Estimates from a network trained on simulations for materials that may not exist (not first-principles results):

Crystal  Space group  Case  Method  Result
ZnAlPS  Pmm2, No. 25  -  ML-r²SCAN+rVV10, quasi-harmonic to first order  direction-averaged linear expansion coefficient α$_L$(300 K) computed with the r2SCAN functional 5.5 ppm/K
TaSnBWS$_4$O$_4$  Cmmm, No. 65  at T = 300 K  ML-r2SCAN  lattice thermal conductivity κ$_{pure}$ of isotopically pure material 4.9 W m-1 K-1
LiIn$_2$Al$_3$S$_8$  P$\bar{1}$, No. 2  -  ML-r²SCAN+rVV10  incompressibility 44.0 GPa
AlGa$_7$Cu$_{11}$MoO$_{22}$  P4/n, No. 85  -  ML-r2SCAN  m$_h$* 11.6 m_0